Estimates for ideal, clean interfaces

fcc Au(100) on a rhombohedral GeTe(11-20) substrate was studied in ML-estimated r2SCAN+rVV10 (remark: this method failed a lab check: work of separation), where its ideal work of separation (W_sep) equals 1.4 J m⁻².
Im-3m Nb(100) on C2/m In2Si2O7(110) was studied in ML-estimated r2SCAN+rVV10 (remark: this method failed a lab check: work of separation), where its ideal work of separation (W_sep) equals 2.87 J m⁻².
hexagonal LaGa2(0001) on a fcc Rh(110) substrate was studied in ML-estimated r2SCAN+rVV10, where its ideal work of separation (W_sep) equals 4.04 J m⁻².
orthorhombic BaZnOS(010) on an orthorhombic Ba3P4(110) substrate was studied in ML-estimated r2SCAN+rVV10, where its ideal work of separation (W_sep) equals 0.57 J m⁻².
Within ML-estimated r2SCAN+rVV10, β′-NbRu(110) on a rhombohedral Al2O3(0001) substrate (remark: this method failed a lab check: work of separation) is found to have an ideal work of separation (W_sep) of 2.48 J m⁻².
hexagonal Mg(0001) on a wurtz-stannite Cu2HgSiSe4(110) substrate was studied in ML-estimated r2SCAN+rVV10 (remark: this method failed a lab check: work of separation), where its ideal work of separation (W_sep) equals 0.84 J m⁻².
Pm-3m MgAu(110) on Pnnm In4Te3(010) was studied in ML-estimated r2SCAN+rVV10 (remark: this method failed a lab check: work of separation), where its ideal work of separation (W_sep) equals 0.45 J m⁻².
hexagonal Hf2S(0001) on a hexagonal AlB2(0001) substrate was studied in ML-estimated r2SCAN+rVV10, where its ideal work of separation (W_sep) equals 5.43 J m⁻².
K-terminated cubic perovskite-structured KMgF3(001) covered by La(001) was studied in ML-estimated r2SCAN+rVV10 (remark: this method failed a lab check: a work of adhesion's change between two substrates), where its separation work equals 0.41 J m⁻².
Pm-3m BaNbO3(110) on Cmcm KCuO2(010) was studied in ML-estimated r2SCAN+rVV10 (remark: this method failed a lab check: work of separation), where its ideal work of separation (W_sep) equals 0.53 J m⁻².
monoclinic TaSb2(20-1) on a SiO2(110) (I-42d) substrate was studied in ML-estimated r2SCAN+rVV10 (remark: this method failed a lab check: work of separation), where its ideal work of separation (W_sep) equals 0.99 J m⁻².
fcc Pb(111) on an orthorhombic CaTi2O4(010) substrate was studied in ML-estimated r2SCAN+rVV10, where its ideal work of separation (W_sep) equals 1.29 J m⁻².
Fm-3m ThP(100) on Fd-3m C(100) was studied in ML-estimated r2SCAN+rVV10 (remark: this method failed a lab check: work of separation), where its ideal work of separation (W_sep) equals 3.12 J m⁻².
tetragonal MnGa(001) on a fcc Th(100) substrate was studied in ML-estimated r2SCAN+rVV10, where its ideal work of separation (W_sep) equals 2.93 J m⁻².
monoclinic CoGe(001) on a hexagonal Mo2GaC(0001) substrate was studied in ML-estimated r2SCAN+rVV10, where its ideal work of separation (W_sep) equals 4.38 J m⁻².
orthorhombic BaPd(010) on a cubic PbTe(100) substrate was studied in ML-estimated r2SCAN+rVV10 (remark: this method failed a lab check: work of separation), where its ideal work of separation (W_sep) equals 0.92 J m⁻².
Within ML-estimated r2SCAN+rVV10, cubic MgPd(110) on an orthorhombic Cs2P3(001) substrate (remark: this method failed a lab check: work of separation) is found to have an ideal work of separation (W_sep) of 0.33 J m⁻².
B2 YAg(110) on a tetragonal InGaSb2(112) [zincblende (110)] substrate was studied in ML-estimated r2SCAN+rVV10 (remark: this method failed a lab check: work of separation), where its ideal work of separation (W_sep) equals 1.76 J m⁻².
Within ML-estimated r2SCAN+rVV10, trirutile MgTa2O6(101) on a wolframite InNbO4(010) substrate is found to have an ideal work of separation (W_sep) of 1.12 J m⁻².
Within ML-estimated r2SCAN+rVV10, Al-terminated 211 MAX-structured Nb2AlC(0001) covered by Co(0001) (remark: this method has passed no lab check, and failed one on pairs that react) is found to have a separation work of 3.96 J m⁻².
fcc Ag(110) on a L12 HfIr3(100) substrate was studied in ML-estimated r2SCAN+rVV10, where its ideal work of separation (W_sep) equals 3.39 J m⁻².
Within ML-estimated r2SCAN+rVV10, scheelite CaWO4(112) on a rhombohedral CuAlO2(01-12) substrate is found to have an ideal work of separation (W_sep) of 0.78 J m⁻².
Within ML-estimated r2SCAN+rVV10, cubic V3Ge(100) on a tetragonal TaMoN(001) substrate is found to have an ideal work of separation (W_sep) of 2.61 J m⁻².
Pa-3 PdSb2(111) on Pm-3m ErMg(111) was studied in ML-estimated r2SCAN+rVV10, where its ideal work of separation (W_sep) equals 3.18 J m⁻².
Within ML-estimated r2SCAN+rVV10, fcc Co(111) on a cubic NbC(100) substrate is found to have an ideal work of separation (W_sep) of 3.25 J m⁻².
TiO2(110) (P4_2/mnm) on a tetragonal AgInSe2(101) substrate was studied in ML-estimated r2SCAN+rVV10, where its ideal work of separation (W_sep) equals 0.59 J m⁻².
fcc Cu(100) on a monoclinic Ni3Sn4(001) substrate was studied in ML-estimated r2SCAN+rVV10, where its ideal work of separation (W_sep) equals 2.43 J m⁻².
Within ML-estimated r2SCAN+rVV10, tetragonal Sr2Nb5O9(001) on a rock-salt NaI(100) substrate (remark: this method failed a lab check: work of separation) is found to have an ideal work of separation (W_sep) of 0.6 J m⁻².
Within ML-estimated r2SCAN+rVV10, cubic LiZn(110) on a tetragonal RbN3(001) substrate (remark: this method failed a lab check: work of separation) is found to have an ideal work of separation (W_sep) of 0.69 J m⁻².
P4/mmm NbIr(101) on I-4 Ni3P(101) was studied in ML-estimated r2SCAN+rVV10, where its ideal work of separation (W_sep) equals 4.05 J m⁻².
Within ML-estimated r2SCAN+rVV10, Im-3m Fe(110) on I4/mcm Hf2Ge(112) is found to have an ideal work of separation (W_sep) of 3.8 J m⁻².
Within ML-estimated r2SCAN+rVV10, hexagonal ScB2(0001) on a wurtz-stannite Cu2CdSiSe4(110) substrate (remark: this method failed a lab check: work of separation) is found to have an ideal work of separation (W_sep) of 2.11 J m⁻².